In0.6875Al0.25Ga0.0625As/Al0.9375Ga0.0625As0.0625Sb0.9375 interface on GaAs0.25Sb0.75(001) by ML-HSE06 + SOC (remark: this method failed a lab check) -> electron barrier from the first layer into the second 0.9 eV
CdB3Mo4S11 (P6_3/mmc), (10-11) surface plane by ML-r2SCAN+rVV10 -> surface energy 1.0 J/m2
In0.4375Al0.1875Ga0.375As0.25P0.75/In0.625Ga0.375P on InAs(001) by ML-HSE06 + SOC (remark: this method failed a lab check) -> electron barrier from the first layer into the second -0.1 eV
Immm Na2PtO2 (010)/Pca2_1 HfO2 (110) by ML-r2SCAN+rVV10 with HSE06 band edges -> valence offset (film less substrate) 2.0 eV